Surrogate-model predictions

- HfZrO4 in Pc, Ti at a site normally held by Hf in the first coordination shell of Ta substituting for Hf, an ordered alloy: ML-predicted HSE06 (remark: shallow levels aren't counted) +1/0 thermodynamic level (from VBM) 3.56 eV
- wurtzite GaN, 1NN complex of a single Si atom replacing N with C on the Ga sublattice: surrogate HSE06 (remark: shallow levels aren't counted) position of the +1/0 level above the VBM 1.17 eV
- monoclinic ZrO2 in P21/c, Mg_Zr substitution paired with substitutional S on the O sublattice: ML-predicted HSE06 (remark: shallow levels aren't counted) thermodynamic charge transition level (+2/0) from the valence band 2.15 eV
- ferroelectric orthorhombic HfO2, H at an interstitial site as a nearest neighbour of an interstitial Cr atom: estimated HSE06 (remark: shallow levels aren't counted) ε(-2/-3) − E_V 5.47 eV
- α-quartz SiO2, vacancy of Si next to interstitial Fe: ML-HSE06 (remark: shallow levels aren't counted) location of ε(-1/-2) above the valence band edge 4.87 eV
- wurtzite AlN, La substituting for Al in the first coordination shell of W on the Al sublattice: estimated HSE06 (remark: shallow levels aren't counted) ε(+2/+1) referenced to the valence band edge 2.51 eV
- 4H-carborundum, substitutional vanadium on the silicon site adjacent to substitutional antimony on the silicon site: surrogate HSE06 hybrid DFT (remark: shallow levels aren't counted) ε(2+/+) − Ev 0.63 eV
- silicon, Ag_Si substitution paired with Se in place of one Si atom: surrogate HSE06 (remark: shallow levels aren't counted) thermodynamic +1/0 level above the valence band 0.42 eV
- β-Ga2O3 in C2/m, nearest-neighbor pair of a Cl atom at an interstitial site and a Ge atom occupying a Ga site: surrogate HSE06 (remark: shallow levels aren't counted) +2/+1 ionization level above the VBM 2.33 eV